ML h-BN on a CoSi2(110) electrode | ML-r²SCAN+rVV10 | unrelaxed work of separation 0.32 J/m²
ML MoSe2 on a Zn(10-10) electrode | ML-r²SCAN+rVV10 | unrelaxed work of separation 0.43 J/m²
monolayer GaS on Ca2N | ML-r²SCAN+rVV10 | unrelaxed work of separation 1.38 J/m²
ML WSSe (Se side down) on a NiTe2 electrode | ML-r²SCAN+rVV10 | unrelaxed work of separation 0.30 J/m²
ML SnS2 on a VTe2 electrode | ML-r²SCAN+rVV10 | unrelaxed work of separation 0.26 J/m²
ML HfSe2 on a Sn(100) electrode | ML-r²SCAN+rVV10 | unrelaxed work of separation 0.40 J/m²
ML WSSe (S side down) on a Ru(10-10) electrode | ML-r²SCAN+rVV10 | unrelaxed work of separation 1.55 J/m²
monolayer MoTe2 on In(101) | ML-r²SCAN+rVV10 | unrelaxed work of separation 0.45 J/m²
monolayer MoSe2 on Cd(10-10) | ML-r²SCAN+rVV10 | unrelaxed work of separation 0.43 J/m²
ML phosphorene on a Mo(110) electrode | ML-r²SCAN+rVV10 | unrelaxed work of separation 4.83 J/m²
ML BiOI on a Ta(110) electrode | ML-r²SCAN+rVV10 | unrelaxed work of separation 0.82 J/m²
ML ZrNCl on a PdBi2 electrode | ML-r²SCAN+rVV10 | unrelaxed work of separation 0.29 J/m²
ML MoTe2 on an Au(111) electrode | ML-r²SCAN+rVV10 | unrelaxed work of separation 0.77 J/m²
ML PtSe2 on a VSe2 electrode | ML-r²SCAN+rVV10 | unrelaxed work of separation 0.30 J/m²
ML phosphorene on a Fe(110) electrode | ML-r²SCAN+rVV10 | unrelaxed work of separation 3.87 J/m²
ML ZrNCl on a Zn(0001) electrode | ML-r²SCAN+rVV10 | unrelaxed work of separation 0.31 J/m²
ML PtSe2 on a Tl(0001) electrode | ML-r²SCAN+rVV10 | unrelaxed work of separation 0.59 J/m²
ML arsenene on a Pb(110) electrode | ML-r²SCAN+rVV10 | unrelaxed work of separation 0.42 J/m²
ML ZrS3 on an Au(100) electrode | ML-r²SCAN+rVV10 | unrelaxed work of separation 0.63 J/m²
ML PtS2 on a 1T-TaSe2 electrode | ML-r²SCAN+rVV10 | unrelaxed work of separation 0.29 J/m²
ML GaTe on a Ta(100) electrode | ML-r²SCAN+rVV10 | unrelaxed work of separation 4.34 J/m²
monolayer antimonene on Ru(10-10) | ML-r²SCAN+rVV10 | unrelaxed work of separation 3.65 J/m²
ML BiOBr on a Rh(100) electrode | ML-r²SCAN+rVV10 | unrelaxed work of separation 0.76 J/m²
monolayer MoSSe (S side down) on Cu3Au(111) | ML-r²SCAN+rVV10 | unrelaxed work of separation 0.85 J/m²
monolayer Bi2Se3 on As(0001) | ML-r²SCAN+rVV10 | unrelaxed work of separation 0.28 J/m²
ML MoSSe (S side down) on a PdBi2 electrode | ML-r²SCAN+rVV10 | unrelaxed work of separation 0.40 J/m²
ML MoSi2N4 on a Nb(110) electrode | ML-r²SCAN+rVV10 | unrelaxed work of separation 0.49 J/m²
ML WSSe (Se side down) on an Au(111) electrode | ML-r²SCAN+rVV10 | unrelaxed work of separation 0.60 J/m²
ML WSe2 on a VN(100) electrode | ML-r²SCAN+rVV10 | unrelaxed work of separation 0.53 J/m²
ML MoSi2N4 on a TaN(110) electrode | ML-r²SCAN+rVV10 | unrelaxed work of separation 1.15 J/m²